Estimated by a model fitted to DFT

At the ML-r2SCAN+rVV10 level, tetragonal BaO2(001) with a tetragonal Mo2B(101) overlayer (remark: this method failed a lab check: work of separation) shows a work of separation of 4.3 J/m².

According to ML-r2SCAN+rVV10, P6/mmm BaAg5(11-21) on Fd-3m Ca2Ta2O7(100) (remark: this method failed a lab check: work of separation) has a work of separation of 1.4 J/m².

At the ML-r2SCAN+rVV10 level, trigonal La2O3(01-11) with a tetragonal TeO2(100) overlayer shows a work of separation of 0.8 J/m².

According to ML-r2SCAN+rVV10, Sc(0001) on C-terminated Ti3AlC(001) (remark: this method has passed no lab check, and failed one on pairs that react) has a work of separation of 3.3 J/m².

At the ML-r2SCAN+rVV10 level, Fm-3m Co(110) on P63/m Nb3S4(11-20) shows a work of separation of 1.9 J/m².

At the ML-r2SCAN+rVV10 level, Cr(110) on MoB2(01−12) (rhombohedral MoB2 structure) (remark: this method has passed no lab check, and failed one on pairs that react) shows a work of separation of 4.1 J/m².

At the ML-r2SCAN+rVV10 level, fcc Rh(111) with a hexagonal Ti3Se4(10-10) overlayer shows a work of separation of 2.4 J/m².

According to ML-r2SCAN+rVV10, monoclinic CuAl(10-1) with a cubic YSe(100) overlayer has a work of separation of 1.7 J/m².

According to ML-r2SCAN+rVV10, cubic InP(111)A with a cubic GaAs(111)A overlayer has a work of separation of 1.7 J/m².

At the ML-r2SCAN+rVV10 level, hexagonal NbN(10-10) with a β-W(110) overlayer shows a work of separation of 4.1 J/m².

According to ML-r2SCAN+rVV10, I41md TaAs(103) on R-3c GaBO3(10-11) (remark: this method failed a lab check: work of separation) has a work of separation of 0.7 J/m².

At the ML-r2SCAN+rVV10 level, hexagonal MoC(11-20) with a cubic HfB12(110) overlayer shows a work of separation of 4.7 J/m².